# Approximate values from a learned model (not first-principles results)

With ML-r2SCAN+rVV10, we obtain for beta-Ag$_{8}$SnSe$_{6}$(010) an ionization potential of 5.60 eV.
Calculations on monoclinic K$_{6}$MgP$_{2}$Se(021) (C2/m) with ML-r2SCAN+rVV10 yield an ionization potential of 2.12 eV.
Calculations on the (010) surface of C11H12N2O3S (P-1) with ML-r2SCAN+rVV10 yield an ionization potential of 5.35 eV.
Calculations on monoclinic YAsS$_{3}$(001) (P2$_{1}$/m) with ML-r2SCAN+D4 yield an ionization potential of 6.25 eV.
With ML-DFT-r2SCAN, we obtain for the (01-12) surface of Gd2O3 (R-3c) an ionization potential of 4.59 eV.
With ML-r2SCAN+rVV10, we obtain for orthorhombic intermetallic Rb$_{3}$InBi$_{2}$(010) (Ibam) an ionization potential of 2.44 eV.
Calculations on the (10-1) surface of Mn2Ta4O11 (C2/c) with ML-r2SCAN+U yield an ionization potential of 4.59 eV.
Calculations on the (110) face of cubic cadmium(II) sulfide (CdS) (F$\bar{4}$3m) with ML-r2SCAN+rVV10 yield an ionization potential of 6.25 eV.
Calculations on the (110) surface of NaPuW2O8 (I-4) with ML-DFT-r2SCAN yield an ionization potential of 4.58 eV.
Calculations on orthorhombic Zn$_{3}$Hg$_{2}$Te$_{2}$S$_{9}$(100) (Imm2) with ML-r2SCAN+rVV10 yield an ionization potential of 5.89 eV.
With ML-r2SCAN+rVV10, we obtain for tetragonal Cs$_{5}$AsP$_{4}$Se$_{12}$(110) (P4$_{2}$/m) an ionization potential of 4.38 eV.
Calculations on trigonal Ba$_{3}$O$_{2}$S(0001) (P$\bar{3}$m1) with ML-DFT-r2SCAN yield an ionization potential of 4.06 eV.
With ML-r2SCAN+rVV10, we obtain for the (211) face of cubic strontium stannate (SrSnO$_{3}$) (Pm$\bar{3}$m) an ionization potential of 6.12 eV.
With ML-DFT-r2SCAN, we obtain for monoclinic Fr$_{3}$Al$_{3}$OSe$_{4}$S(100) (P2$_{1}$/c) an ionization potential of 4.23 eV.
Calculations on the (201) face of monoclinic terbium sesquioxide (Tb$_{2}$O$_{3}$) (C2/m) with ML-DFT-r2SCAN (remark: 4f levels left out) yield an ionization potential of 6.16 eV.
Calculations on tetragonal ordered In$_{0.5}$Ga$_{0.5}$P(102) (I$\bar{4}$2d) with ML-r2SCAN+rVV10 yield an ionization potential of 5.52 eV.